Surrogate-model predictions

estimated r2SCAN+rVV10 gives cubic NdB$_6$(111) covered by trigonal TiTe$_2$(0001) a work of separation of 0.49 J/m^2.
estimated r2SCAN+rVV10 gives Pnma SrCaSi(100) on Pbcn AlTaO4(010) a work of separation of 1.35 J/m^2.
estimated r2SCAN+rVV10 predicts that P-62m Pd2Si(11-21) on R-3c Zr3O(10-11) has a work of separation of 3.35 J/m^2.
estimated r2SCAN+rVV10 gives monoclinic Cu$_2$GeS$_3$(010) covered by CsCl-type TlCl(100) a work of separation of 0.44 J/m^2.
estimated r2SCAN+rVV10 predicts that trigonal Sm$_2$O$_2$S(0001) covered by M'-GdTaO$_4$(010) has a work of separation of 1.25 J/m^2.
estimated r2SCAN+rVV10 predicts that I4/mmm Gd2BiO2(101) on Pbcn V2C(111) has a work of separation of 2.66 J/m^2.
estimated r2SCAN+rVV10 predicts that tetragonal RbAlF$_4$(100) covered by SiC(111)A (F-43m) has a work of separation of 0.99 J/m^2.
estimated r2SCAN+rVV10 predicts that cubic Mg$_2$Sn(111) covered by hexagonal V$_2$AlC(0001) (remark: this method failed a lab check: work of separation) has a work of separation of 2.51 J/m^2.
estimated r2SCAN+rVV10 gives tetragonal Ba$_4$Sb$_2$O(001) covered by bcc Ra(100) (remark: this method failed a lab check: work of separation) a work of separation of 0.66 J/m^2.
estimated r2SCAN+rVV10 gives hexagonal ZnO(10-10) covered by hexagonal TiSe(10-10) (remark: this method failed a lab check: work of separation) a work of separation of 1.07 J/m^2.
estimated r2SCAN+rVV10 gives the La(111)/ReB$_2$(11−20) interface (remark: this method has passed no lab check, and failed one on pairs that react) a work of separation of 3.58 J/m^2.
estimated r2SCAN+rVV10 predicts that CsCl-type TbZn(111) covered by A15 Cr$_3$Si(110) has a work of separation of 3.88 J/m^2.
estimated r2SCAN+rVV10 predicts that cubic PbS(100) covered by rock-salt LaBi(100) (remark: this method failed a lab check: work of separation) has a work of separation of 0.77 J/m^2.
estimated r2SCAN+rVV10 predicts that the Ru(0001)/LaGaO$_3$(100) interface (remark: this method failed a lab check: a work of adhesion's change between two substrates) has a work of separation of 1.7 J/m^2.
estimated r2SCAN+rVV10 predicts that Fm-3m Al(110) on Fd-3m MgAl2O4(100) (remark: this method failed a lab check: work of separation) has a work of separation of 1.9 J/m^2.
estimated r2SCAN+rVV10 predicts that cubic ZrB$_{12}$(100) covered by cubic YMg(100) has a work of separation of 3.89 J/m^2.
estimated r2SCAN+rVV10 gives cubic LiZn(100) covered by orthorhombic FeAl$_3$Si$_2$(001) a work of separation of 2.27 J/m^2.
estimated r2SCAN+rVV10 gives Fm-3m HfN(100) on Cmc21 MoP2(010) a work of separation of 2.02 J/m^2.
estimated r2SCAN+rVV10 gives P63/m Ca5P3O12F(0001) on Pnma PbBr2(001) a work of separation of 0.43 J/m^2.
estimated r2SCAN+rVV10 gives I4/mcm Ni2B(101) on Pn-3m SiC2N4(110) (remark: this method failed a lab check: work of separation) a work of separation of 0.62 J/m^2.
estimated r2SCAN+rVV10 gives tetragonal Ta$_2$B(101) covered by tetragonal TaTe$_4$(100) a work of separation of 2.24 J/m^2.
estimated r2SCAN+rVV10 predicts that orthorhombic BiTi$_8$O$_7$(010) covered by fcc Ag(100) has a work of separation of 1.53 J/m^2.
estimated r2SCAN+rVV10 gives rhombohedral KDyS$_2$(10-14) covered by trigonal TiSe$_2$(0001) (remark: this method failed a lab check: work of separation) a work of separation of 0.32 J/m^2.
estimated r2SCAN+rVV10 gives Fm-3m MgO(100) on Cmc21 BaZnF4(010) a work of separation of 0.43 J/m^2.
estimated r2SCAN+rVV10 predicts that hexagonal PbI$_2$(0001) covered by fluorite CaF$_2$(111) has a work of separation of 0.19 J/m^2.
estimated r2SCAN+rVV10 gives Pnma Ir2Si(001) on P-3m1 Sc2C(01-11) a work of separation of 3.94 J/m^2.
estimated r2SCAN+rVV10 gives Pnma ZrGe(010) on P63/mmc V2GaC(0001) a work of separation of 4.02 J/m^2.
estimated r2SCAN+rVV10 gives tetragonal MgH$_2$(100) covered by cubic TiPtSn(110) a work of separation of 1.71 J/m^2.
estimated r2SCAN+rVV10 predicts that cubic ScSe(100) covered by tetragonal Pd$_4$Se(100) has a work of separation of 2.77 J/m^2.
estimated r2SCAN+rVV10 gives monoclinic Cu$_2$SnS$_3$(010) covered by tetragonal MnIr(110) (remark: this method failed a lab check: work of separation) a work of separation of 2.48 J/m^2.
estimated r2SCAN+rVV10 gives scheelite-type SrZnF$_4$(001) covered by Ruddlesden-Popper Ca$_3$Ti$_2$O$_7$(100) a work of separation of 1.38 J/m^2.
estimated r2SCAN+rVV10 gives R-3m B(01-12) on P2/c InNbO4(010) a work of separation of 3.32 J/m^2.